Machine-learning estimates for known or invented materials (not first-principles results)

Formula  Space group  Functional  Bulk modulus [GPa]
BeCu<sub>2</sub>SiTe<sub>4</sub>  #121  ML-r2SCAN  59
Cu<sub>2</sub>GaAl<sub>5</sub>As<sub>4</sub>S<sub>4</sub>  #128  ML-r2SCAN+rVV10  71
Ba<sub>3</sub>Os<sub>7</sub>Au<sub>2</sub> intermetallic  #166  ML-r2SCAN  124
V<sub>5</sub>Ru<sub>6</sub>In intermetallic  #71  ML-r2SCAN  241
Mn<sub>2</sub>FeSe<sub>3</sub> (manganese iron selenide)  #3  ML-r2SCAN+U  28.6
La<sub>2</sub>Rh<sub>3</sub>Au intermetallic  #166  ML-r2SCAN  134
MgZnMnF<sub>6</sub> (magnesium zinc manganese fluoride)  #163  ML-r2SCAN+U  98
Au<sub>8</sub>CoV<sub>8</sub>Al<sub>2</sub>Zr<sub>10</sub>  #143  ML-r2SCAN  133
Cu<sub>9</sub>Ir<sub>2</sub>Al intermetallic  #164  ML-r2SCAN  188
ZnPt<sub>2</sub>O<sub>6</sub> (zinc platinum oxide)  #162  ML-PBEsol  159
Sc2Mg6Zr  P2/m  ML-r2SCAN  47.6
BaZn<sub>2</sub>Ge<sub>2</sub> (barium zinc germanide)  #139  ML-PBEsol  61